Estimated by a model fitted to DFT

Formula & Symmetry & Case & Functional & Remark & Result \\
\hline
monoclinic HfO2 & - & nearest-neighbor N_{O}–Se_{O} pair & estimated HSE06 & - & association energy (neutral pair from neutral constituents, positive means attraction) 0.7 eV \\
AlN & P6_3mc & carbon diffusing interstitially, wurtzite, charge state +4 & estimated HSE06 & - & migration barrier 2.04 eV \\
WSe2 & P63/mmc & Be migration by the interstitial mechanism, bulk 2H, charge 0 & surrogate HSE06 & - & migration barrier 1.06 eV \\
4H-SiC & P63mc & In on Si's site next to vanadium (V, which isn't a vacancy) on Si's site & ML-HSE06 & shallow levels aren't counted & ε(-1/-2) − Ev 2.58 eV \\
alpha-Al2O3 & R-3c & defect pair of an interstitial nitrogen atom and an interstitial vanadium atom & ML-estimated HSE06 & - & association energy ((N_{i}–vanadium_{i})⁻² formed from N_{i}⁻¹ + vanadium_{i}⁻¹, positive means attraction) 0.67 eV \\
cubic In2O3 & - & nearest-neighbor K_{In}–Mg_{In} pair & surrogate HSE06 & shallow levels aren't counted & Ec − ε(+1/0) 2.09 eV \\
HfZrO4 & Pc & nearest-neighbor V_{Hf}–Cu_{i} pair, an ordered alloy & ML-estimated HSE06 & - & association energy ((V_{Hf}–Cu_{i})⁻² formed from V_{Hf}⁻⁴ + Cu_{i}⁺², positive means attraction) 3.67 eV \\
CuAu-I ordered InGaAs2 & - & nearest-neighbor Sc_{Ga}–N_{i} pair, an ordered alloy & ML-estimated HSE06 & - & association energy (n-type limit, EF = Ec, positive means attraction) 0.4 eV \\
beta-Ga2O3 & C2/m & O on Ga's site next to interstitial O & ML-predicted HSE06 & - & association energy (Fermi level at the host's own trapped hole's level, positive means attraction) 0.48 eV \\
cubic Sc2O3 & Ia-3 & N on O's site next to interstitial Ni & estimated HSE06 & - & association energy ((N_{O}–Ni_{i})⁺⁴ formed from N_{O}⁺² + Ni_{i}⁺², positive means attraction) -0.72 eV \\
rutile TiO2 & P42/mnm & La on Ti's site next to Ni on Ti's site & ML-estimated HSE06 & shallow levels aren't counted & ε(-1/-3) − Ev 1.12 eV \\
zinc-blende SiGe & F-43m & B on Si's site next to N on Ge's site, an ordered alloy & estimated HSE06 & - & association energy ((B_{Si}–N_{Ge})⁻¹ formed from B_{Si}⁻¹ + N_{Ge}⁰, positive means attraction) 0.02 eV \\